Machine-learning estimates, not calculations

According to ML-estimated HSE06, Hf-site Ta paired with Zr-site Mg (Ta_Hf–Mg_Zr) in ZrHfO₄ in Pc (ordered arrangement of the alloy atoms) (remark: shallow levels aren't counted) has a transition level above valence band (-3/-5) of 5.38 eV.
According to estimated HSE06, Ge-site Y paired with O-site I (Y_Ge–I_O) in α-quartz GeO₂ in P3₁21 (remark: shallow levels aren't counted) has a transition level above valence band (+2/+1) of 1.26 eV.
At the estimated HSE06 level, an interstitial Li atom paired with a vacant Al site (Liᵢ–Va_Al) in α-Al₂O₃ (remark: shallow levels aren't counted) shows a transition level above valence band (-1/-2) of 1.6 eV.
According to ML-HSE06, Zr-site P paired with O-site Ga (P_Zr–Ga_O) in monoclinic ZrO₂ (remark: shallow levels aren't counted) has a transition level above valence band (0/-1) of 3.93 eV.
At the ML-predicted HSE06 level, Ba on Mg's site next to interstitial Na in MgO in Fm-3m (remark: shallow levels aren't counted) shows a transition level above valence band (+1/-1) of 6.53 eV.
At the ML-estimated HSE06 level, B on Hf's site next to a vacancy of O in monoclinic HfO2 in P21/c (remark: shallow levels aren't counted) shows a transition level above valence band (+1/0) of 4.33 eV.
According to ML-HSE06, Al-site Sb paired with Al-site Li (Sb_Al–Li_Al) in wurtzite AlN (remark: shallow levels aren't counted) has a transition level above valence band (0/-2) of 4.55 eV.
At the ML-estimated HSE06 level, Te on O's site next to a vacancy of O in α-quartz SiO2 in P3221 (remark: shallow levels aren't counted) shows a transition level above valence band (+2/0) of 2.83 eV.
According to ML-estimated HSE06, Ga-site Hf paired with N-site Cl (Hf_Ga–Cl_N) in wurtzite GaN in P6₃mc (remark: shallow levels aren't counted) has a transition level above valence band (+3/+1) of 2.39 eV.
According to ML-predicted HSE06, Ag on Mo's site next to O on S's site in 2H-MoS2 in P63/mmc (remark: shallow levels aren't counted) has a transition level above valence band (0/-1) of 0.38 eV.
At the ML-predicted HSE06 level, As on Si's site next to Ru on C's site in 3C-SiC in F-43m (remark: shallow levels aren't counted) shows a transition level above valence band (+4/+3) of 0.04 eV.
According to ML-estimated HSE06, an Y self-interstitial paired with O-site Se (Yᵢ–Se_O) in cubic Y₂O₃ in Ia3̄ (remark: shallow levels aren't counted) has a transition level above valence band (+3/+2) of 4.23 eV.
According to ML-HSE06, Fe on Ga's site next to Sc on Ga's site in beta-Ga2O3 in C2/m (remark: shallow levels aren't counted) has a transition level above valence band (+1/0) of 0.72 eV.
At the ML-HSE06 level, an interstitial Cl atom paired with a vacant B site (Clᵢ–Va_B) in cubic BAs in F4̄3m (remark: shallow levels aren't counted) shows a transition level above valence band (-1/-2) of 1.44 eV.
At the surrogate HSE06 level, an interstitial Cr atom paired with Si-site B (Crᵢ–B_Si) in β-Si₃N₄ (remark: shallow levels aren't counted) shows a transition level above valence band (0/-1) of 4.34 eV.